Neural-network predictions for known or invented materials

| Crystal | Symmetry | Functional | Result |
|---|---|---|---|
| Co7Pd2B | Cmcm | ML-r2SCAN | density of states at the Fermi energy 0.71 per eV per atom |
| holmium oxysulfide | Immm | ML-r²SCAN+rVV10 | mean phonon frequency 275 1/cm |
| LuSb3O9 | P21/m | ML-r2SCAN | ionic part of the relative permittivity 8.4 |
| Zn-Rh compound Zn13Rh3 | Amm2 | ML-r2SCAN | magnetization M 0.000 μB per atom |
| Cu(IO3)2·2H2O | P21/c | ML-r2SCAN | combined IR intensity of all vibrational modes 14826 km/mol |
| W-Ni-Cu compound WNi5Cu4 | P4/mbm | ML-r2SCAN | reflectivity at 450 nm 57.2 % |
| CsNa2TeCl | Cmcm | ML-r²SCAN+rVV10 shifted to the HSE06 gap | birefringence (λ = 589 nm) 0.055 |
| SbCdTaO6 | P21 | ML-r2SCAN | magnetization M 0.000 μB per atom |